Surrogate-model predictions

At the ML-predicted HSE06 level, one Te atom in place of a host O atom in the first coordination shell of Nb on the Hf sublattice in polar orthorhombic HfO2 in Pca21 shows an energy gain upon Nb_Hf(+1) + Te_O(0) → Nb_Hf–Te_O(+1) of 0.77 eV. According to ML-HSE06, a complex of Be in place of one Ge atom and Br replacing an O atom in rutile GeO2 (remark: shallow levels aren't counted) has a ε(+3/+1) − E_V of 0.32 eV. At the ML-HSE06 level, one Be atom in place of a host Si atom directly beside a single Sc atom replacing C in 4H-SiC (remark: shallow levels aren't counted) shows a transition level above valence band (+3/+2) of 0.05 eV. At the ML-predicted HSE06 level, a complex of a Zn atom occupying a Ga site and a Ni interstitial in wurtzite GaN in P63mc (remark: shallow levels aren't counted) shows a 0/-1 charge-state transition energy above the VBM of 2.48 eV. At the surrogate HSE06 level, the 1NN complex of interstitial Mn with Pt occupying one Si site in Si-I (remark: shallow levels aren't counted) shows a transition level below conduction band (+2/+1) of 1.1 eV. At the ML-HSE06 level, Be on Ga's site next to Mo on Ga's site in β-Ga2O3 (remark: shallow levels aren't counted) shows a E_C − ε(+2/+1) of 2.39 eV. According to surrogate HSE06, substitutional Ca on the Al sublattice paired with a Ni_i interstitial in alpha-Al2O3 (remark: shallow levels aren't counted) has a E(+2/+1) − E_VBM of 1.25 eV. At the surrogate HSE06 level, the nearest-neighbour pair of the Zn vacancy and one Cd atom in place of a host Zn atom in wurtzite ZnO (remark: shallow levels aren't counted) shows a +2/+1 level, VBM-referenced of 0.06 eV.